{"formula": "Ba2NF(0001) [R-3m]/copper gallium sulfide (110) [I-42d] interface", "xc": "ML-r2SCAN+rVV10", "remark": "this method failed a lab check", "work of separation [J/m²]": 0.85}
{"formula": "R-3 BaSnF6(11-20) on C2/c YNbO4(22-1)", "xc": "ML-r2SCAN+rVV10", "remark": "this method failed a lab check", "work of separation [J/m²]": 1.11}
{"formula": "ruthenium diboride (100) [Pmmn]/XeF3(010) [P2_1/c] interface, coincidence cell 2", "xc": "ML-r2SCAN+rVV10", "remark": "this method failed a lab check", "work of separation [J/m²]": 3.62}
{"formula": "Ba3SnO(110) [Pm-3m]/HoRh(100) [Pm-3m] interface, coincidence cell 4", "xc": "ML-r2SCAN+rVV10", "remark": "this method failed a lab check", "work of separation [J/m²]": 1.69}
{"formula": "sodium fluoride (100) [Fm-3m]/lithium zinc nitride (110) [F-43m] interface, coincidence cell 2", "xc": "ML-r2SCAN+rVV10", "remark": "this method failed a lab check", "work of separation [J/m²]": 0.61}
{"formula": "germanium selenide (100) [Pnma]/scandium dodecaboride (100) [Fm-3m] interface, coincidence cell 2", "xc": "ML-r2SCAN+rVV10", "remark": "this method failed a lab check", "work of separation [J/m²]": 1.47}
{"formula": "Fm-3m Cu(100) on I-4 Cu2ZnSnS4(001)", "xc": "ML-r2SCAN+rVV10", "remark": "this method failed a lab check", "work of separation [J/m²]": 1.76}
{"formula": "HfRu(100) [Pm-3m]/SRO(010) [Pnma] interface", "xc": "ML-r2SCAN+rVV10", "remark": "this method failed a lab check", "work of separation [J/m²]": 5.62}
{"formula": "indium monoselenide (0001) [P-6m2]/yttrium oxyfluoride (0001) [R-3m] interface", "xc": "ML-r2SCAN+rVV10", "remark": "this method failed a lab check", "work of separation [J/m²]": 0.25}
{"formula": "Pm-3m VTc(100) on Fm-3m LiF(100)", "xc": "ML-r2SCAN+rVV10", "remark": "this method failed a lab check", "work of separation [J/m²]": 0.65}
{"formula": "strontium bismuth tantalate (110) [Cmc2_1]/BaMg2Bi2(0001) [P-3m1] interface, coincidence cell 2", "xc": "ML-r2SCAN+rVV10", "remark": "this method failed a lab check", "work of separation [J/m²]": 1.21}
{"formula": "tungsten diphosphide (010) [Cmc2_1]/titanium dioxide (100) [P4_2/mnm] interface", "xc": "ML-r2SCAN+rVV10", "remark": "this method failed a lab check", "work of separation [J/m²]": 0.57}
{"formula": "potassium fluoride (100) [Fm-3m]/strontium peroxide (001) [I4/mmm] interface", "xc": "ML-r2SCAN+rVV10", "remark": "this method failed a lab check", "work of separation [J/m²]": 0.36}
{"formula": "Pmna PdP2O6(010) on P63/mmc Cr2AlC(10-10), fit 3", "xc": "ML-r2SCAN+rVV10", "remark": "this method failed a lab check", "work of separation [J/m²]": 1.29}
{"formula": "aluminum(100) [Fm-3m]/cadmium telluride (100) [F-43m] interface, coincidence cell 2", "xc": "ML-r2SCAN+rVV10", "remark": "this method failed a lab check", "work of separation [J/m²]": 0.73}
{"formula": "P63/mmc GaS(0001) on Cmc21 SrBi2Ta2O9(100)", "xc": "ML-r2SCAN+rVV10", "remark": "this method failed a lab check", "work of separation [J/m²]": 0.27}